The numbers that follow are not calculations or measurements: all are machine-learned estimates of what the specified method would give. Some random noise has been added.

Estimated DFT-HSE06 E_b (positive = bound) for neutral pair from neutral constituents for Na on Mg's site next to interstitial Cl in MgO (Fm-3m): about 0.6 eV.
Using estimated DFT-r2SCAN, we find that the best-site segregation energy (interface minus semiconductor interior) for a single Se atom replacing Ge at the interface between ZrSi and Ge(100) (remark: an idealized interface) is -2.4 eV.
In this work, the association energy for neutral defects (positive if bound) for a tin–chlorine defect pair (Sn_Si–Cl_i) in diamond cubic Si at the estimated DFT-HSE06 level is -0.9 eV.
The table lists the estimated r²SCAN+rVV10 relaxed interfacial work of separation for Ni(001) bonded to SrO-terminated cubic perovskite-type SrTiO3(001) with 4.0 atoms/nm² of F in between (remark: this method failed a lab check: a work of adhesion's change between two substrates) as 1.07 J/m².
For reference, the estimated DFT-HSE06 E_bind (positive if bound) for neutral defects for hydrogen substituting for oxygen neighboring arsenic substituting for zirconium in ZrSiO4 (zirconium orthosilicate) (I41/amd) is about 4.6 eV.
Here the binding energy (> 0 is attractive) for neutral defects for Fe on Ge's site next to Pt on Ge's site in zinc-blende SiGe (F-43m, an ordered alloy) is given by estimated DFT-HSE06 as 0.5 eV.
Note on the P_Si substitutional defect at the interface of PdGe on Si(111) (remark: an idealized interface): segregation energy (energy change on moving the dopant from inside the semiconductor to its most stable interface site) with estimated DFT-r2SCAN is -0.6 eV.
For a Na interstitial defect paired with a substitutional Fe dopant in α-germanium, the binding energy (positive if they attract) (between neutral defects) at the estimated DFT-HSE06 level of theory is about 1.2 eV.
Estimated DFT-r2SCAN puts the interfacial work of separation (both surfaces relaxed, impurity retained by the one that binds it more strongly) for Ti-terminated aluminium diboride-type TiB2(0001) coated with Mo(110), with F at a dose of 3.2e14 cm^-2 at the boundary (remark: not checked against measurements) at about 3.4 J/m².
The estimated DFT-HSE06 functional places the association energy (neutral pair from neutral constituents, positive = bound) for Sn on In's site next to Sr on Ga's site in CuAu-I ordered InGaAs2 (P-4m2, an ordered alloy) at about 1.43 eV.
The estimated DFT-r2SCAN functional places the interface segregation energy for an extra Mn atom between lattice sites sitting between the AuAl2 (fluorite type) film and the Si(100) surface (remark: an idealized interface) at -1.9 eV.
The total association energy (energy released when the vacancy and all dopants come together, all species neutral) that estimated DFT-HSE06 assigns to the N3SnV complex in Si is 7.7 eV.
This section concerns one Ta atom in an interstitial position where V2Ga5 meets SiGe(100) (remark: an idealized interface), whose minimum segregation energy (interface minus semiconductor interior, at the most favourable site) in estimated DFT-r2SCAN is -1.6 eV.
The value we adopt for the estimated DFT-HSE06 binding energy of the complex (positive means attraction) for neutral pair from neutral constituents of a complex of the Mn interstitial and an O self-interstitial (Mn_i–O_i) in Cu2O (Pn-3m) is 3.08 eV.
Property: work of separation after relaxation; system: the Cu(001)/TiO2-terminated cubic perovskite-type BaTiO3(001) boundary decorated with 3/4 ML of F (remark: not checked against measurements); estimated DFT-r2SCAN value: 1.44 J/m².
